TiFeMo [No. 62], neutral Fe monovacancy, Fe-rich | ML-r2SCAN | defect formation energy: 2.17 eV